{"formula": "TiGaBiSO8", "sg": "P-1", "case": "Ga migration by the interstitial mechanism, charge: 3, path: the easiest", "xc": "ML-HSE06 on a learned potential's paths", "barrier height for migration [eV]": 0.91}
{"formula": "CsScUS5", "sg": "Cmcm", "xc": "ML-HSE", "predicted energy gap [eV]": 2.18}
{"formula": "monolayer HfS₂/Sn(101)", "xc": "ML-r2SCAN+rVV10 with HSE06 band edges", "remark": "this method failed a lab check", "Schottky barrier Φ_n [eV]": 0.28}
{"formula": "Li₂TiAuSI₄Cl₃", "sg": "P2₁", "case": "(0 1 0) face", "xc": "ML-r²SCAN", "surface formation energy [J/m^2]": 0.08}
{"formula": "B₄C", "sg": "R3̄m", "case": "Al at the C position", "xc": "ML-r2SCAN with HSE06 band edges", "remark": "further charges may be stable", "(+/0) CTL above the VBM [eV]": 1.15}
{"formula": "BaTe₃", "sg": "P4̄2₁m", "case": "N at the Te position, at the allowed chemical potentials that minimize its formation energy", "xc": "ML-r2SCAN+rVV10 with HSE06 band edges", "remark": "further charges may be stable", "formation energy (E_F = E_g/2) [eV]": 3.83}
{"formula": "YInTe₃", "sg": "Cmc2₁", "case": "(1 1 0) face", "xc": "ML-r²SCAN", "ionisation energy [eV]": 5.54}
{"formula": "Ba₂GeP₂O₆", "sg": "C2/m", "xc": "ML-r2SCAN+U", "bulk elastic modulus [GPa]": 50.6}
{"formula": "PtZn₇", "sg": "Fm3̄m", "case": "(1 1 0) face", "xc": "ML-r²SCAN", "work function Φ [eV]": 4.37}
{"formula": "Ba₂PtGe₂O₈", "sg": "P4bm", "xc": "ML-r²SCAN", "enthalpy of formation [eV atom⁻¹]": -2.07}
{"formula": "Ba2CaB18N24", "sg": "Imm2", "case": "(010) surface, from the bulk band edges", "xc": "ML-HSE", "ionisation energy [eV]": 5.12}
{"formula": "PaCl₅(110) on Si(111)", "xc": "ML-r2SCAN+rVV10 with HSE06 band edges", "valence-band offset (PaCl₅ minus Si) [eV]": -2.43}
{"formula": "Pt₃Sn", "sg": "Pm3̄m", "case": "(1 1 0) face", "xc": "ML-r²SCAN", "surface formation energy [J/m^2]": 1.61}
{"formula": "AuSb5", "sg": "C2/m", "xc": "ML-r2SCAN, from the Fermi surface", "mean plasma frequency [eV]": 8.15}
{"formula": "LiRuCl₂F₄", "sg": "P4̄2₁m", "xc": "ML-r²SCAN", "remark": "without LO-TO splitting", "ω_max(Γ) [cm⁻¹]": 629}
{"formula": "In0.5Ga0.5P/GaSb on In0.3125Al0.6875P(001)", "xc": "ML-HSE06+SOC", "remark": "this method failed a lab check", "valence-band offset (In₀.₅Ga₀.₅P minus GaSb) [eV]": -1.58}